# A fitted model's guesses for known or invented materials (not simulated directly)

Within ML-r²SCAN+rVV10 with HSE06 band edges, ML tin monoxide in contact with aluminum(100) (remark: this method failed a lab check) is found to have an electron barrier height of 1.65 eV.

LiHgO in No. 142 was studied in ML-r²SCAN, quasi-harmonic to first order, where its r²SCAN orientation-averaged coefficient of linear thermal expansion at 300 K equals 19.0 ppm/°C.

BiAlO$_{3}$ in No. 4 was studied in ML-r²SCAN, where its static relative permittivity equals 17.5.

Within ML-r²SCAN, Ba$_{2}$Mo$_{3}$As$_{3}$ (21-30) in No. 187 is found to have a vacuum work function of 2.69 eV.

Within ML-r²SCAN with HSE06 band edges, potassium incorporated on the barium sublattice in 1:2 ordered perovskite Ba$_{3}$MgNb$_{2}$O$_{9}$ (optimal growth conditions for forming the defect) (remark: further charges may be stable) is found to have a formation energy with the Fermi level at midgap of -0.12 eV.

Within ML-HSE, MoP2W2O13 in P21/c is found to have a predicted band gap of 0.73 eV.

Within ML-r²SCAN, largely disordered La$_{3}$Mo in contact with a-ZrO$_{2}$ (remark: a learned potential made the glass) is found to have a work of adhesion W$_{ad}$ for rigid separation of 4.17 J/m2.

Within ML-r²SCAN with HSE06 band edges, NbNi$_{3}$ in contact with silicon(111), with As segregated at the interface (remark: this method failed a lab check) is found to have an electron barrier height of 0.44 eV.

Ba$_{2}$Rh$_{2}$Zn (011) in No. 71 was studied in ML-r²SCAN, where its vacuum work function equals 2.15 eV.

ML WSi$_{2}$N$_{4}$ in contact with Td-WTe$_{2}$ was studied in ML-r²SCAN+rVV10, where its work of adhesion W$_{adh}$ for rigid separation equals 0.27 J/m2.

Within ML-r²SCAN, ThO$_{11}$Ag in No. 12 is found to have an unscreened plasma frequency of 1.09 eV.

gold diantimonide in contact with 6H-SiC(000-1) was studied in ML-r²SCAN, where its interfacial energy per unit area (γ$_{int}$) equals 1.66 J/m2.